compound & symmetry & system & theory & remark & result \\
\hline
amorphous S-Si-Zr-Se (25 at.% Si, 22 at.% Zr and 14 at.% Se, balance S) & - & - & ML-r2SCAN with HSE06's shift & a learned potential made the glass; this method failed a lab check & estimated Tauc-plot optical bandgap 1.93 eV \\
HgRuO₃ (101) & Pnma, no. 62 & - & ML-RPBE & - & E_ads(C) from RPBE 3.12 eV \\
InZrAu & Fmmm & (210) surface & ML-r2SCAN & - & workfunction 4.19 eV \\
a-Nb$_{0.9}$B$_{0.1}$O$_{1.544}$N$_{0.571}$ & - & - & ML-r2SCAN+rVV10 & a learned potential made the glass & ΔE_f -2.35 eV atom⁻¹ \\
CaZrTi₂O₇ (001) & C2, no. 5 & - & ML-r2SCAN & - & E_vac − E_VBM 7.29 eV \\
Sb2O5 & C2/c & Cl on O's site & ML-HSE06 & further charges may be stable & trap level E_t − E_v (0/+) 2.63 eV \\
HgₓCd₁₋ₓTe (x = 0.5)–Hg₀.₆₂₅Zn₀.₃₇₅S₀.₀₆₂₅Te₀.₉₃₇₅ heterointerface grown on Zn₀.₅₆₂₅Cd₀.₄₃₇₅Te(001) & - & - & ML-HSE06 + SOC & this method failed a lab check & conduction band offset (Hg₀.₆₂₅Zn₀.₃₇₅S₀.₀₆₂₅Te₀.₉₃₇₅ relative to Hg₀.₅Cd₀.₅Te) -0.07 eV \\
LiV(HPO₄)₂ & P2₁2₁2, no. 18 & - & ML-r2SCAN+U & - & enthalpy of formation -2.26 eV atom⁻¹ \\